Machine-learning estimates, not calculations

We ran ML-estimated r2SCAN+rVV10 on R-3m RbTmO2(0001) on I4/mmm Sr4As2O(001) and found that its work of separation is 0.3 J/m². We ran ML-estimated r2SCAN+rVV10 on I4/mmm Sr4As2O(001) on P-421m BaTe3(001) and found that its work of separation is 0.7 J/m². When a Ta(110)/ZrSi(210) (FeB structure) stack is calculated with ML-estimated r2SCAN+rVV10 (remark: this method has passed no lab check, and failed one on pairs that react), the work of separation is 3.7 J/m². When Os(10-10) [P63/mmc] on top of ZrSi2(001) [Cmcm] is calculated with ML-estimated r2SCAN+rVV10, the work of separation is 4.4 J/m². We ran ML-estimated r2SCAN+rVV10 on Fd-3m LaPt2(111) on Amm2 BaTiO3(100) (remark: this method failed a lab check: work of separation) and found that its work of separation is 2.5 J/m². We ran ML-estimated r2SCAN+rVV10 on P63/mmc Ti2GaN(0001) on R-3 CrI3(0001) (remark: this method failed a lab check: work of separation) and found that its work of separation is 1.8 J/m². When MgAu(111) [Pm-3m] on top of ZnS(110) [F-43m] is calculated with ML-estimated r2SCAN+rVV10 (remark: this method failed a lab check: work of separation), the work of separation is 0.9 J/m². We ran ML-estimated r2SCAN+rVV10 on NbAs(001) [I41md] on top of YB4(001) [P4/mbm] and found that its work of separation is 4 J/m².